# Approximate values from a learned model for real and hypothetical materials (not first-principles results)

potassium tetrabromozincate [I4/mmm]; ML-r2SCAN+rVV10; hole mass (in the ab plane): 1.17 m_e
NaScTe2 [R-3m]; ML-r2SCAN+rVV10; hole mass (in the ab plane): 0.304 m_e
Cs$_{2}$CdBr$_{4}$F$_{2}$ [I4/mmm]; ML-r2SCAN+rVV10; hole mass (in the ab plane): 1.30 m_e
NaBa$_{3}$SbO$_{6}$ [R-3c]; ML-r2SCAN; hole mass (in the ab plane): 5.0 m_e
Cs2LaNb2O7Cl [P4/mmm]; ML-r2SCAN; hole mass (in the ab plane): 1.59 m_e
Mo$_{3}$O$_{4}$ [I4$_{1}$/amd]; ML-r2SCAN+U; hole mass (in the ab plane): 2.63 m_e
NaCa$_{2}$PS [P4/mmm]; ML-r2SCAN; hole mass (in the ab plane): 0.54 m_e
Li$_{2}$RbSb$_{2}$Br$_{9}$ [P-3m1]; ML-r2SCAN+rVV10; hole mass (in the ab plane): 1.94 m_e